A fitted model's guesses for known or invented materials (not first-principles results)

Sr3Mg4 (I4/mmm); ML-r²SCAN; elastic stiffness C66 16.8 GPa